Estimates for ideal, clean interfaces

## Ta(110)/Bi2O3(010) (bismite structure) interface
ML-estimated r²SCAN+rVV10 results
remark: this method failed a lab check: a work of adhesion's change between two substrates
work of separation: 2.17 J/m²

## Pm-3m VTc(100) on Fm-3m K2SnCl6(100)
ML-estimated r²SCAN+rVV10 results
remark: this method failed a lab check: work of separation
work of separation: 0.73 J/m²

## R-3m CuAlO2(01-12) on Pnma SrSnO3(010)
ML-estimated r²SCAN+rVV10 results
work of separation: 2 J/m²

## orthorhombic SiSe2(010) covered by rhombohedral Y2C(10-14)
ML-estimated r²SCAN+rVV10 results
remark: this method failed a lab check: work of separation
work of separation: 2.07 J/m²

## Fe(110)/Y-terminated YB2(0001) (aluminium diboride structure) interface
ML-estimated r²SCAN+rVV10 results
remark: this method has passed no lab check, and failed one on pairs that react
work of separation: 3.24 J/m²

## cubic SrO(100) covered by tetragonal Ba3In2O6(001)
ML-estimated r²SCAN+rVV10 results
work of separation: 0.5 J/m²

## tetragonal CdSiAs2(110) covered by cubic NbO(100)
ML-estimated r²SCAN+rVV10 results
remark: this method failed a lab check: work of separation
work of separation: 2.13 J/m²

## P-3m1 CaMg2Sb2(10-11) on P212121 BeO2H2(011)
ML-estimated r²SCAN+rVV10 results
work of separation: 0.65 J/m²

## Pm-3m BaMoO3(100) on R-3m Bi(0001)
ML-estimated r²SCAN+rVV10 results
work of separation: 0.8 J/m²

## tetragonal CoSn2(110) covered by cubic LuS(100)
ML-estimated r²SCAN+rVV10 results
work of separation: 1.52 J/m²

## Im-3m Ta(110) on Fm-3m SrS(100)
ML-estimated r²SCAN+rVV10 results
remark: this method failed a lab check: work of separation
work of separation: 1.19 J/m²

## tetragonal Ir3Si(001) covered by body-centered tetragonal In(110)
ML-estimated r²SCAN+rVV10 results
work of separation: 3.28 J/m²